Properties predicted by machine learning for materials that may not exist.

Mg-Mo-Zn compound MgMo2Zn6 (P6/mmm)
functional: ML-r²SCAN
G: 77 GPa

GeI6Pt (R-3)
functional: ML-r²SCAN+rVV10
G: 10.7 GPa

Co16Lu47Ga (Cm)
functional: ML-r²SCAN
G: 31.9 GPa

gallium tantalum oxide (Ga2TaO5) (P1)
functional: ML-r²SCAN
G: 67 GPa

PbCu2O3 (Cmme)
functional: ML-r²SCAN
G: 21.0 GPa

Al12Ca4Cu2Mg5Ru3 (Pmma)
functional: ML-r²SCAN
G: 52 GPa

La4SiBiSe2 (P2/m)
functional: ML-r²SCAN+rVV10
G: 36.6 GPa

titanium technetium gold silicide (Ti7Tc5Au2Si22) (Cmmm)
functional: ML-GGA-PBEsol
G: 120 GPa

Cs2GeTe4 (Pnma)
functional: ML-r²SCAN
G: 7.6 GPa

Pd-Pt-Ga compound PdPtGa2 (Fm-3m)
functional: ML-r²SCAN+rVV10
G: 26.5 GPa

BaSrMn4Sb4 (I4/mmm)
functional: ML-r²SCAN
G: 21.4 GPa

Ca2Zr2Ru2Pt5Rh5 (Cmce)
functional: ML-r²SCAN
G: 83 GPa

Al2Ge4K4MgSc (R3m)
functional: ML-r²SCAN
G: 15.8 GPa

La-Rh-In compound La2Rh2In (Immm)
functional: ML-r²SCAN
G: 20.0 GPa

Cr-Ni-Ir compound CrNiIr2 (Pmmm)
functional: ML-r²SCAN
G: 144 GPa

Hf-Sc-Zn compound Hf3ScZn2 (P4/mmm)
functional: ML-r²SCAN
G: 52 GPa

Sr5La6Ta4O24 (C2/c)
functional: ML-r²SCAN
G: 62 GPa

La2Ti4O11 (C2/c)
functional: ML-r²SCAN
G: 58 GPa

lead hafnium oxide (PbHf4O6) (P-6m2)
functional: ML-r²SCAN+rVV10
G: 83 GPa

Ca3Ga2In2Pb2Pt2 (Immm)
functional: ML-r²SCAN
G: 29.2 GPa

tantalum platinum carbide (Ta5PtC4) (P63/mmc)
functional: ML-GGA-PBEsol
G: 142 GPa

hafnium cobalt boride (Hf3CoB5) (P-62m)
functional: ML-r²SCAN
G: 199 GPa

C7NTa12 (R3)
functional: ML-r²SCAN
G: 155 GPa

AlBe4Pt6Te9 (R3m)
functional: ML-r²SCAN
G: 28.9 GPa

Hf-Rh-Mn compound HfRhMn (Imma)
functional: ML-r²SCAN
G: 83 GPa

iron gallium nitride (Fe3Ga7N10) (R3m)
functional: ML-r²SCAN
G: 93 GPa

yttrium platinum arsenide (YPt7As2) (I4/mmm)
functional: ML-r²SCAN
G: 46.9 GPa

As3Sc4Te4Tm3 (I4/m)
functional: ML-r²SCAN
G: 44.8 GPa

samarium gallium phosphide (SmGaP2) (C2221)
functional: ML-r²SCAN+rVV10
G: 53 GPa

Mg-Ir-Zn compound Mg2Ir2Zn (Immm)
functional: ML-r²SCAN
G: 47.3 GPa

rubidium tin telluride (Rb2SnTe3) (C2/m)
functional: ML-r²SCAN+rVV10
G: 4.89 GPa

LaNaO5RbTa (P4/nmm)
functional: ML-r²SCAN
G: 38.2 GPa